1. La$_4$NbBi$_2$C$_5$ (R$\bar{3}$m): ML-r²SCAN product of bulk resistivity and mean free path (ρ$_{0λ}$) along the optimal axis 19.7 ×10⁻¹⁶ Ω m²